Compound & Symmetry & Theory & Result \\
\hline
LaCeN$_{2}$H & No. 4 & ML-DFT-HSE06 & predicted fundamental gap including spin–orbit effects 2.00 eV \\
ZnAl2Cl8 & C2/m & ML-r2SCAN+rVV10 & m$_{h}$* (∥ c) 4.7 m_e \\
ordered CaAl$_{1.5}$Ga$_{1.5}$ & No. 47 & ML-DFT-r2SCAN & lowest plasmon excitation energy 13.6 eV \\
ScFe$_{2}$BSb & No. 107 & ML-DFT-r2SCAN & optical reflectivity R at 650 nm 50.7 % \\